Estimated by a model fitted to DFT

Task: estimate the ML-estimated r²SCAN+rVV10 result for hexagonal Zr5Al3C (0001) with a hexagonal Re (0001) overlayer.
Answer: work per unit area to separate the interface into two free surfaces 4.4 J/m²